Surrogate-model predictions

Within ML-predicted HSE06, Ge_int with charge 0 in LaAlO3 (rhombohedral) is found to have a long-range migration barrier of 0.91 eV. Ca at a site normally held by Ga in the first coordination shell of C at an interstitial site in wurtzite GaN was studied in ML-HSE06, where its fixed-charge binding energy for Ca_Ga(-1) + C_i(+2) → Ca_Ga–C_i(+1) equals 1.62 eV. Within estimated r2SCAN, Sb migration by the interstitial mechanism in GeO2 (P3121) (α-quartz, charge +1) is found to have a long-range migration barrier of 0.89 eV. Within estimated DFT-HSE06, a complex of a vanadium interstitial and a Hf substitutional on Si in low quartz (silicon(IV) oxide) (remark: shallow levels aren't counted) is found to have an ε(2+/+) − E_v of 3.07 eV. A defect pair of interstitial vanadium and a Hf vacancy in monoclinic HfO2 was studied in ML-HSE06 hybrid DFT (remark: shallow levels aren't counted), where its charge-state transition level (2+/3+) referenced to the VBM equals 0.5 eV. One O atom in an interstitial position directly beside one H atom in an interstitial position in 2H-MoS2 (P63/mmc) was studied in ML-predicted HSE06, where its binding energy (positive if they attract) (between neutral defects) equals 0.31 eV. A nearest-neighbor pair of a Cr interstitial and Be on the C site in diamond (C) was studied in ML-estimated HSE06, where its neutral-state association energy equals 7.97 eV. Within estimated HSE06, B on Si's site next to interstitial K in β-Si3N4 is found to have a binding energy of the pair in charge state +1 of 0.61 eV. Within estimated HSE06, substitutional manganese on the aluminum sublattice next to nitrogen substituting for oxygen in theta-Al2O3 (remark: shallow levels aren't counted) is found to have a transition level below conduction band (+2/+1) of 6.15 eV. Bi migration by the interstitial mechanism in AlN (P63mc) (wurtzite, charge -1) was studied in ML-estimated r2SCAN, where its kinetic barrier to long-range diffusion equals 1.41 eV. Substitutional S on the P site and one Ge atom in place of a host Ga atom side by side in zinc-blende GaP was studied in ML-HSE06 (remark: shallow levels aren't counted), where its transition level for +2/0 relative to the VBM equals 1.8 eV. Within ML-predicted HSE06, a vacant N site paired with an extra, interstitial Cu atom in BN (F-43m) is found to have a pair binding energy (v_N(0) + Cu_i(+1) → v_N–Cu_i(+1)) of 3.41 eV. Within ML-HSE06, a complex of Mg occupying one Si site and Si at an interstitial site at nearest-neighbour separation in silicon (remark: shallow levels aren't counted) is found to have an energy of the +2/+1 transition above the valence band top of 0.53 eV. Within ML-r2SCAN, Ru_N with a neighbouring V_N in TaN (P-6m2) (WC-type) is found to have an energy barrier for diffusion (excluding formation) of 4.96 eV. Zn migration by the vacancy mechanism in ZrO2 (P42/nmc) (tetragonal, on Zr's site, paired with a vacancy of Zr, charge -6) was studied in ML-estimated HSE06, where its migration barrier equals 2.65 eV. Within ML-HSE06, the nearest-neighbour pair of substitutional Be on the Zn site and the W_Zn substitutional defect in zinc-blende ZnS is found to have a pair binding energy at total charge +1 of 0.16 eV. A nearest-neighbor pair of Ti in place of one Hf atom and substitutional C on the Si sublattice in hafnon, HfSiO4 was studied in ML-estimated HSE06 (remark: shallow levels aren't counted), where its position of the 0/-1 level above the VBM equals 3.85 eV. Interstitial H next to interstitial Li in 2H-WS2 was studied in ML-HSE06, where its binding energy associated with H_i(-1) + Li_i(+1) → H_i–Li_i(0) equals 1.11 eV. Nb on the Ga sublattice directly beside Mo occupying one Ga site in β-Ga2O3 was studied in ML-estimated HSE06, where its binding energy (positive if they attract) (between neutral defects) equals 0.15 eV. Within surrogate HSE06, Ga_i(+1) in zinc-blende AlAs is found to have a migration energy of 1.18 eV. A complex of a H atom at an interstitial site and an extra, interstitial Mn atom in rock-salt MgO was studied in surrogate HSE06 (remark: shallow levels aren't counted), where its E(+1/0) − E_VBM equals 4.39 eV. Within estimated HSE06, a single Ga atom replacing As next to an interstitial H atom in cubic BAs (remark: shallow levels aren't counted) is found to have a ε(0/-1) − E_V of 0.57 eV. Within ML-estimated HSE06, the In-on-Zr substitution in the first coordination shell of the Mg_Hf substitutional defect in HfZrO4 (Pc) (an ordered alloy) is found to have a complex binding energy, In_Zr(-1) + Mg_Hf(-2) → In_Zr–Mg_Hf(-3) of -0.21 eV. Cl on the C sublattice as a nearest neighbour of S occupying one C site in 4H-SiC was studied in surrogate HSE06, where its E_B (neutral) equals 0.72 eV. The B_Ga-Se_Sb complex in GaSb-I was studied in surrogate HSE06 (remark: shallow levels aren't counted), where its (0/-1) level measured from the valence band maximum equals 0.74 eV. Si at a site normally held by Sn as a nearest neighbour of one Zr atom in place of a host Sn atom in rutile SnO2 was studied in ML-HSE06, where its fixed-charge binding energy (q = +2) equals 0.2 eV. Nb substituting for Y and a single Ti atom replacing Y on neighbouring sites in bixbyite Y2O3 was studied in ML-estimated HSE06, where its E_B (neutral) equals 0.29 eV. Within ML-predicted HSE06, Nb on Be's site next to interstitial H in wurtzite BeO (P63mc) (remark: shallow levels aren't counted) is found to have a position of the +3/+2 level above the VBM of 2.41 eV. Within ML-estimated HSE06, Ga occupying one Sn site with the Mo_Sn substitutional defect as its nearest neighbour in litharge-type SnO is found to have a charge-neutral pair binding energy of 0.6 eV. The Be_W-Zn_W complex in 2H-WSe2 was studied in ML-predicted HSE06 (remark: shallow levels aren't counted), where its ε(-2/-3) above the valence band maximum equals 1.13 eV. Within ML-HSE06, Se occupying one O site with the F-on-O substitution as its nearest neighbour in InGaZnO4 (P2/m) (an ordered alloy) (remark: shallow levels aren't counted) is found to have a ε(+3/+2) above the valence band maximum of 0.54 eV. Within ML-predicted r2SCAN, vacancy-mediated Ti_Si (V_Si partner) in CoSi2 (Fm-3m) (fluorite-type) is found to have a migration energy of 2.14 eV.